Surrogate-model predictions

Crystal, Symmetry, System, Theory, Remark, Result
orthorhombic Si2N2O, -, C at an O site paired with Cl replacing a N atom, ML-estimated HSE06, shallow levels aren't counted, transition level above valence band (0/-2) 4.93 eV
m-HfO2, -, nearest-neighbour configuration of a single Cr interstitial and Mg at a site normally held by Hf, ML-HSE06, shallow levels aren't counted, +2/+1 transition level relative to the CBM (downward) 3.89 eV
ZnS, -, "Ga interstitial in charge state +1, zinc-blende", estimated r2SCAN, -, activation energy for migration 0.94 eV
2H-WS2, P63/mmc, nearest-neighbor pair of a W vacancy and Li in place of one W atom, estimated HSE06, shallow levels aren't counted, ε(-1/-2) − E_V 0.8 eV